crystal	symmetry	case	method	remark	result
SrNi2Cu4	I4/mmm	(110) surface	ML-r2SCAN+rVV10	-	work function 3.17 eV
non-crystalline 87.6HfO₂-10.1Al₂O₃-2.2La₂O₃ (mol%)	-	-	ML-r2SCAN with HSE06's shift	a learned potential made the glass; this method failed a lab check	predicted Tauc gap 5.57 eV